Properties predicted by machine learning (not first-principles results):

ML-r²SCAN run on PbAlTe glass (atomic ratio Pb:Al:Te = 11:5:84) (remark: a learned potential made the glass) finished: static dielectric constant ε_0 = 37.7
ML-r²SCAN run on Sr2Y2Cu5Al [R3m], neutral Sr vacancy, Sr-rich finished: formation energy E_f = 1.51 eV
ML-r²SCAN with HSE06 band edges run on monoclinic Na2GdIO6 [P2_1/c], I antisite on the Gd site (I_Gd) (remark: further charges may be stable) finished: acceptor ionization energy (0/-) = 3.22 eV
ML-r²SCAN+rVV10 run on amorphous Ge14Te77Se9 (remark: a learned potential made the glass) finished: formation energy = 0.07 eV atom⁻¹
an ML model of a dielectric-dependent hybrid + spin-orbit coupling run on PbTiO3/BaTiO3 on KNbO3(001) (remark: this method failed a lab check) finished: valence band discontinuity ΔE_v (positive if higher in PbTiO3) = 0.86 eV
ML-r²SCAN+U run on monoclinic MnGe2O6 [C2] (remark: without LO-TO splitting) finished: ω_max(Γ) = 885 cm⁻¹
ML-r²SCAN+D3 run on amorphous As16S56Se28 (remark: a learned potential made the glass) finished: formation energy = 0.05 eV atom⁻¹
ML-r²SCAN run on hexagonal ThZn5 [P6/mmm], (Zn_Th + Th_Zn) defect complex, charge: 0 finished: energy required to interchange two atoms on nearby lattice sites = 2.94 eV